All values below are estimates from a machine-learned model of what the named method would give, not calculations or measurements. Some random noise has been added.

Here the relaxed separation energy per unit area for the CuZn(110)/fluorite-type CoSi<sub>2</sub>(111) interface after the addition of chromium at 3.1 atoms per nm² (remark: this method has passed no lab check, and failed one on pairs that react) is given by surrogate r2SCAN+rVV10 as 3.0 J/m^2.
At the surrogate r2SCAN+rVV10 level, the work of adhesion (energy per area to part the interface into relaxed surfaces, leaving the impurity where the energy is lower) for Sr(111) on anti-CdI2-type Ta<sub>2</sub>C(01-11) with chromium at a dose of 1.1e15 cm^-2 trapped beneath the film (remark: this method has passed no lab check, and failed one on pairs that react) is 2.0 J/m^2.
The entry for the gallium-on-Si substitution where a-Ta<sub>0.7</sub>La<sub>0.3</sub>O<sub>2.2</sub> meets Si(001) (remark: an idealized interface; a learned potential made the glass) records the surrogate DFT (r2SCAN) dopant segregation energy (positive if the dopant prefers the semiconductor interior to every interface site) as about 0.2 eV.
Applied to the Cl_i defect at the junction of NiP (relaxed from COD 1537574) and Si(110) (remark: an idealized interface), surrogate DFT (r2SCAN) gives the best-site segregation energy as about -1.8 eV.
Using surrogate hybrid DFT (HSE06), we find that the attachment energy (one extra neutral interstitial joining a neutral cluster, positive if bound) for the Au_i defect held at the vacancy-dopant cluster Sb2V in diamond-cubic Ge (No. 227) is 3.64 eV.
The value we adopt for the surrogate DFT (r2SCAN) relaxed interfacial work of separation of the Ir(001)/anti-CdI2-type Nb<sub>2</sub>C(01-11) junction incorporating sulfur at a dose of 7.3e14 cm^-2 (remark: not checked against measurements) is 1.24 J/m^2.
The surrogate hybrid DFT (HSE06) functional places the pairing energy for neutral pair from neutral constituents (energy released on pairing) for the (Pd_Si–Hf_Si) defect complex in zinc-blende Si0.5Ge0.5 (F-43m, compositionally ordered alloy) at 0.9 eV.
Surrogate DFT (r2SCAN) impurity-modified work of separation for the Bi(0001)/tugarinovite-type MoO<sub>2</sub>(-101) junction incorporating fluorine at an areal density of 4.4 nm^-2 (remark: not checked against measurements): 0.1 J/m^2.
Note that the surrogate DFT (r2SCAN) interfacial dopant segregation energy for an interstitial chlorine atom at an interface site in the Ti<sub>2</sub>Cu<sub>3</sub>/Ge(001) stack (remark: an idealized interface) is about -3.38 eV.
For the complex formed by the Se vacancy and Be on the Zn site in zinc-blende ZnSe (F-43m), we find the surrogate hybrid DFT (HSE06) binding energy (positive if they attract) (between neutral defects) to be about 1.01 eV.
Estimated binding energy (positive if they attract) (between neutral defects) for the complex formed by an In atom occupying a Ge lattice site and a Nb atom occupying a Ge lattice site in zinc-blende Si$_{0.5}$Ge$_{0.5}$ (F$\bar{4}$3m, an ordered alloy) (surrogate hybrid DFT (HSE06)): 1.3 eV.
Within the surrogate hybrid DFT (HSE06) approximation, the binding energy of the added interstitial for the complex formed when an extra niobium atom between lattice sites joins a vacant site bordered by four Sn in substitutional positions in diamond-cubic germanium (remark: all defects neutral) takes the value about 2.23 eV.
The short answer is that the surrogate hybrid DFT (HSE06) cluster binding energy (isolated neutral vacancy and dopants minus the neutral cluster) for the P3SiV cluster in diamond-cubic germanium is 4.2 eV.
